Machine-learning estimates, not calculations

Pnma Ca2Sn(100) on Pcca BiGaO3(100) was studied in surrogate r2SCAN+rVV10, where its W$_{sep}$ equals 1.59 J m-2.

Within surrogate r2SCAN+rVV10, P$\bar{6}$m2 MoP(10$\bar{1}$0) deposited on I4/m Ti$_4$O$_5$(001) is found to have a W$_{sep}$ of 2.5 J m-2.

Within surrogate r2SCAN+rVV10, Ccce AuSn4(001) on P4/mmm MnAl(001) is found to have a W$_{sep}$ of 2.25 J m-2.

F-43m NiMnSb(110) on Fm-3m ZrC(100) was studied in surrogate r2SCAN+rVV10, where its W$_{sep}$ equals 2.16 J m-2.

Fm$\bar{3}$m NiSi$_2$(111) deposited on P6$_3$/mmc PdTe(0001) was studied in surrogate r2SCAN+rVV10, where its W$_{sep}$ equals 2.56 J m-2.

Pnma LaLuO3(100) on P4mm BaTiO3(110) was studied in surrogate r2SCAN+rVV10, where its W$_{sep}$ equals 2.65 J m-2.

Cmcm TiSi$_2$(001) deposited on P6$_4$22 TaSi$_2$(0001) was studied in surrogate r2SCAN+rVV10, where its W$_{sep}$ equals 3.32 J m-2.

C2/m CuAl(11$\bar{2}$) deposited on I4/mmm Mn$_2$Au(103) was studied in surrogate r2SCAN+rVV10, where its W$_{sep}$ equals 2.52 J m-2.

Cmcm CrB(010) deposited on R32 Ni$_3$Se$_2$(10$\bar{1}$1) was studied in surrogate r2SCAN+rVV10, where its W$_{sep}$ equals 2.98 J m-2.

Within surrogate r2SCAN+rVV10, Fd-3m LaNi2(100) on I4/mmm NbGa3(112) is found to have a W$_{sep}$ of 2.96 J m-2.

P6$_3$/mmc Hf(10$\bar{1}$1) deposited on Fm$\bar{3}$m Pt(111) was studied in surrogate r2SCAN+rVV10, where its W$_{sep}$ equals 5.84 J m-2.

Within surrogate r2SCAN+rVV10, Fm$\bar{3}$m CoSi$_2$(110) deposited on I4/mmm TiAl$_3$(001) is found to have a W$_{sep}$ of 3.77 J m-2.